# Output of a DFT surrogate for known or invented materials

ML-r2SCAN+U predicts that the lithium titanium vanadium oxide LiTiVO$_4$ [P4$_3$] has a G of 67 GPa. ML-DFT (r2SCAN) gives the manganese osmium carbide Mn$_3$Os$_2$C$_3$ [I4/mmm] a G of 135 GPa. ML-DFT (r2SCAN) predicts that intermetallic La$_3$Y [P-6m2] has a G of 16.5 GPa. ML-DFT (r2SCAN) predicts that the palladium hydride Pd$_4$H$_3$ [R-3m] has a G of 41.6 GPa.